Estimated by a model fitted to DFT

ML-estimated r2SCAN+rVV10 predicts that P6/mmm VB2(10-11) on R3m NiS(11-20) has a work of separation (WoS) of 2 J/m^2.

ML-estimated r2SCAN+rVV10 predicts that Fm-3m NdSe(100) on P6/mmm NbAu2(10-10) has a work of separation (WoS) of 2.4 J/m^2.

ML-estimated r2SCAN+rVV10 predicts that triclinic Fe3Al2Si3(001) with a hexagonal Nd(0001) overlayer (remark: this method failed a lab check: work of separation) has a work of separation (WoS) of 3 J/m^2.

ML-estimated r2SCAN+rVV10 predicts that hexagonal Pt2Si3(10-10) with a fcc Ag(110) overlayer has a work of separation (WoS) of 1.9 J/m^2.

ML-estimated r2SCAN+rVV10 gives orthorhombic BaCO3(100) with a L12 VIr3(111) overlayer (remark: this method failed a lab check: work of separation) a work of separation (WoS) of 0.9 J/m^2.

ML-estimated r2SCAN+rVV10 predicts that tetragonal Pd4Se(001) with a tetragonal Nb3Si(100) overlayer has a work of separation (WoS) of 4.9 J/m^2.

ML-estimated r2SCAN+rVV10 gives rhombohedral GeSb2Te4(0001) with a tetragonal TiAl(101) overlayer (remark: this method failed a lab check: work of separation) a work of separation (WoS) of 1.2 J/m^2.

ML-estimated r2SCAN+rVV10 gives cubic SrF2(111) with a tetragonal Co2B(110) overlayer (remark: this method failed a lab check: work of separation) a work of separation (WoS) of 1.2 J/m^2.

ML-estimated r2SCAN+rVV10 gives Fm-3m Rh(110) on P63/mmc Be(0001) a work of separation (WoS) of 4.8 J/m^2.

ML-estimated r2SCAN+rVV10 predicts that Au(001) on RhSi(110) (FeSi structure) (remark: this method has passed no lab check, and failed one on pairs that react) has an interfacial cleavage energy of 2.5 J/m^2.

ML-estimated r2SCAN+rVV10 gives cubic SnTe(111) with a tetragonal Tb2O2Te(101) overlayer a work of separation (WoS) of 0.6 J/m^2.

ML-estimated r2SCAN+rVV10 predicts that L12 ScRh3(110) with a B2 TiTc(110) overlayer has a work of separation (WoS) of 4.8 J/m^2.

ML-estimated r2SCAN+rVV10 predicts that tetragonal Nb5Te4(110) with a δ-Ni2Si(001) overlayer has a work of separation (WoS) of 1.8 J/m^2.

ML-estimated r2SCAN+rVV10 predicts that ferroelectric orthorhombic HfO2(210) with a rhombohedral InF3(01-12) overlayer has a work of separation (WoS) of 1.5 J/m^2.

ML-estimated r2SCAN+rVV10 predicts that aragonite-type LaBO3(101) with an orthorhombic SrCO3(101) overlayer has a work of separation (WoS) of 1.6 J/m^2.

ML-estimated r2SCAN+rVV10 predicts that trirutile Bi2MgO6(110) with a fluorite-type NiSi2(110) overlayer (remark: this method failed a lab check: work of separation) has a work of separation (WoS) of 3.3 J/m^2.

ML-estimated r2SCAN+rVV10 predicts that I41/amd Sn(110) on Pmna PdP2O6(010) (remark: this method failed a lab check: work of separation) has a work of separation (WoS) of 0.7 J/m^2.

ML-estimated r2SCAN+rVV10 predicts that cubic ThN(111) with a rock-salt InTe(100) overlayer has a work of separation (WoS) of 2.2 J/m^2.

ML-estimated r2SCAN+rVV10 predicts that tetragonal AlInP2(112) [zincblende (110)] with a TaN(10-10) [P-62m] overlayer (remark: this method failed a lab check: work of separation) has a work of separation (WoS) of 2.1 J/m^2.

ML-estimated r2SCAN+rVV10 predicts that monoclinic ZrS3(001) with a fcc Cu(111) overlayer (remark: this method failed a lab check: work of separation) has a work of separation (WoS) of 1.2 J/m^2.

ML-estimated r2SCAN+rVV10 predicts that hexagonal PbI2(0001) with a hcp Tl(0001) overlayer (remark: this method failed a lab check: work of separation) has a work of separation (WoS) of 0.3 J/m^2.

ML-estimated r2SCAN+rVV10 predicts that hexagonal SrPd5(10-10) with an orthorhombic FeAl6(001) overlayer has a work of separation (WoS) of 4.4 J/m^2.

ML-estimated r2SCAN+rVV10 predicts that cubic CsPbF3(110) with a hcp Os(0001) overlayer (remark: this method failed a lab check: work of separation) has a work of separation (WoS) of 0.9 J/m^2.

ML-estimated r2SCAN+rVV10 predicts that Nb(110) on TiB(210) (FeB structure) (remark: this method has passed no lab check, and failed one on pairs that react) has an interfacial cleavage energy of 4.4 J/m^2.

ML-estimated r2SCAN+rVV10 gives the Ca(111)/Zr-ended aluminium diboride-type ZrB2(0001) interface (remark: this method has passed no lab check, and failed one on pairs that react) an interfacial cleavage energy of 2.2 J/m^2.

ML-estimated r2SCAN+rVV10 gives hexagonal Hf(10-10) with an orthorhombic YSi(111) overlayer a work of separation (WoS) of 2.8 J/m^2.

ML-estimated r2SCAN+rVV10 gives Fm-3m AgCl(100) on F-43m ScAuSn(110) a work of separation (WoS) of 1.4 J/m^2.

ML-estimated r2SCAN+rVV10 predicts that orthorhombic PtGe(011) with a hexagonal Co(0001) overlayer has a work of separation (WoS) of 2.7 J/m^2.

ML-estimated r2SCAN+rVV10 gives β-ZrMo2O8(20-1) with a cubic GaP(111)A overlayer a work of separation (WoS) of 1.1 J/m^2.

ML-estimated r2SCAN+rVV10 gives hexagonal Ru(10-11) with a cubic V3Si(100) overlayer a work of separation (WoS) of 5.7 J/m^2.

ML-estimated r2SCAN+rVV10 gives tetragonal CaHCl(001) with a η′-Cu6Sn5(001) overlayer (remark: this method failed a lab check: work of separation) a work of separation (WoS) of 0.3 J/m^2.

ML-estimated r2SCAN+rVV10 gives Fm-3m ThO2(111) on P-3m1 Hf2N2S(01-11) a work of separation (WoS) of 1.1 J/m^2.